Output of a DFT surrogate for materials that may not exist

## monoclinic SnCdCu2Se3S (Cm, no. 8), substitutional arsenic on the selenium site (AsSe), at the allowed chemical potentials that minimize its formation energy
ML-r2SCAN with HSE06 band edges results
remark: further charges may be stable
formation energy with Fermi level in mid gap: 1.04 eV

## hexagonal MgLiSb(10-10) (P63mc, no. 186), from the bulk band edges
ML-r²SCAN results
ionization energy: 3.47 eV

## Cr6CSb2 (P-31m), (11-21) surface
an ML model of the study of adsorption in HSE06 (starting from r2SCAN's structures) results
adsorption energy of F by HSE06: -1.40 eV

## Ti3Lu/a-HfO2, with 4.5 interfacial O atoms per nm²
ML-r²SCAN results
remark: a learned potential made the glass
unrelaxed work of separation: 3.93 J/m²

## trigonal Zr27O11 (P321, no. 150)
ML-PBEsol results
phonon-limited resistivity at 300 K: 144 μΩ cm

## triclinic C5H6Cl2NaN (P-1, no. 2)
ML-HSE06 results
predicted band gap: 4.26 eV

## tetragonal Pt4Mg2Ge(102) (P4/mmm, no. 123)
ML-r²SCAN results
work function: 4.60 eV

## AgHgRhF6 (Immm)
ML-r2SCAN+U results
formation energy: -1.60 eV per atom

## film of rhombohedral cadmium cyanamide (01-12) on monoclinic arsenic telluride (001)
ML-r2SCAN+rVV10 results
remark: this method failed a lab check
work of separation: 0.34 J/m²

## amorphous S₅₂As₃₉Ga₉
an ML model of a learned potential results
density: 3.31 g/cm³

## orthorhombic BiAgSF2(130) (Cmcm, no. 63), from the bulk band edges
ML-r²SCAN results
ionization energy: 5.55 eV

## magnesium sulfide/AlPSb (50% Sb) interface on a (001) In0.625Al0.375As substrate
ML-HSE06+SOC results
remark: this method failed a lab check
hole barrier from the first layer into the second: -2.19 eV

## rhombohedral Al2LiNaTe4 (R-3m, no. 166)
ML-r2SCAN+rVV10 results
shear modulus: 18.4 GPa

## film of orthorhombic Hf3AlN(001) on tetragonal krypton difluoride (112)
ML-r2SCAN+rVV10 results
remark: this method failed a lab check
work of separation: 6.29 J/m²

## Zn14H8Cu2S6O (C2/c), neutral Zn vacancy, Zn-rich
ML-r2SCAN+rVV10 results
formation energy: 0.06 eV

## a-AlSi9 (density 2.399 g/cm³)
ML-r2SCAN+rVV10 results
remark: a learned potential made the glass
formation energy: 0.23 eV/atom

## TiIr/indium phosphide (001) contact
ML-r²SCAN results
interface energy: 0.42 J/m²

## monoclinic Hg2Ag2SiTeO2S2 (C2, no. 5)
ML-r²SCAN results
formation energy: -0.78 eV per atom

## L12 NbIr3(110)/trigonal silicon nitride (10-10) contact
ML-r2SCAN+rVV10 with HSE06 band edges results
remark: this method failed a lab check
electron barrier: 3.98 eV

## rhombohedral Rh9Al5TiSc3Ba5 (R3m, no. 160)
ML-r²SCAN results
phonon-limited resistivity at 300 K: 60 μΩ cm

## orthorhombic VTi2GaO8 (Ima2, no. 46)
ML-HSE06 results
predicted band gap: 2.90 eV

## P63/mmc La(0001) on I41/a BaMoO4(001)
ML-r2SCAN+rVV10 results
remark: this method failed a lab check
work of separation: 1.52 J/m²

## cubic Sn4Pt4YHf3 (P-43m, no. 215)
ML-HSE06 results
predicted band gap: 0.00 eV

## Ba3V2O8 (R-3m), N on O's site
ML-r2SCAN with HSE06 band edges results
remark: further charges may be stable
transition level above valence band (+1/0): 2.06 eV